Estimates, from a fitted model

Columns: ML-estimated direct gap [electron-volts]; ML-estimated band gap [eV]; ML-estimated volume per atom [Å³]; ML-estimated Youngs modulus [GPa]
La$_{0.7}$Bi$_{1.3}$S$_3$: 1.53 1.11 25.0 64
ZnGa$_4$Sb$_4$S: 1.02 0.91 26.6 79
Na3EuGe3O9: 3.00 3.29 13.87 87
RbMn$_2$O$_6$: 1.50 1.05 15.23 46.0
CaRe$_6$Se$_{14}$Br$_2$Cl$_{14}$: 1.73 1.49 26.4 24.1
P$_{0.9}$Sn$_{0.1}$: 1.57 1.04 20.5 67
Sb$_3$N$_5$: 2.27 1.69 14.94 105
Ge$_{0.31}$Sn$_{0.69}$S: 1.36 1.29 23.3 48.0
KGeAs (P63mc): 1.00 0.87 27.3 49.5
NaGeSb (P63mc): 0.82 0.55 27.6 42.6
GeS0.32Se0.68: 1.31 1.31 22.0 49.3
SeF$_4$: 6.34 5.94 15.68 17.9
LiCuZrS$_3$: 1.60 1.54 18.09 70
HBO: 8.00 7.81 10.45 22.5
Dy2SnS5: 1.39 1.54 20.5 97
Cd$_{0.83}$Mn$_{0.17}$O: 1.54 2.10 12.91 125
Na$_2$CuAu$_2$Br$_2$Cl$_8$: 1.91 1.72 26.0 16.3
Ca$_6$AlN$_5$: 2.59 2.15 16.72 98
OsSi4P4: 1.88 1.78 16.57 216
Ga1.44Fe0.56O3 (C2/m): 3.45 2.74 10.52 216
Ba4SO3: 3.40 3.49 24.2 76
Ru(SnP)$_3$: 1.01 0.70 20.4 129
Sn0.61In0.39Bi2Te4: 0.30 0.25 32.9 46.2
V2ZnSe6: 0.59 0.38 21.2 44.7
K$_2$NiC$_2$: 2.02 1.94 22.3 40.7
Pr$_3$Bi$_3$O$_{11}$: 2.45 2.05 14.60 151
cubic Rb$_2$AgBi(ClBr$_2$)$_2$ (Fm$\bar{3}$m): 2.93 2.34 33.4 22.6
Si$_{0.94}$Al$_{0.06}$S: 1.87 1.75 22.7 50
Al$_{0.068}$Ge$_{0.916}$Sn$_{0.0128}$In$_{0.0032}$: 0.76 0.66 22.4 93
orthorhombic Sc$_2$Cl$_3$N (Pbcn): 3.59 3.12 20.4 57
Sr$_2$BF$_7$: 10.45 9.92 14.16 59
Cs$_3$Eu$_2$Hg$_3$Sb$_3$S$_{11}$: 1.85 1.99 29.0 33.0